ML estimates for materials that may not exist (not calculations):

At the ML-r2SCAN+U level, MnTiSbO6 (space group #102) shows a m_h* of 4.0 m_0.